Task: estimate the ML-r²SCAN+rVV10 with HSE06 band edges result for monolayer MoSe2 on TiSe2 (remark: this method failed a lab check).
Answer: n-type Schottky barrier height 1.54 eV

Task: estimate the ML-r²SCAN+rVV10 with HSE06 band edges result for the CoSi2(111)/1L GeS junction (remark: this method failed a lab check).
Answer: n-type Schottky barrier height 1.29 eV

Task: estimate the ML-r²SCAN+rVV10 with HSE06 band edges result for the Ta(111)/1L Bi2Se3 junction (remark: this method failed a lab check).
Answer: n-type Schottky barrier height -0.42 eV

Q: What does ML-r²SCAN+rVV10 with HSE06 band edges give for monolayer arsenene on HfN(100) (remark: this method failed a lab check)?
A: The n-type Schottky barrier height is 0.44 eV.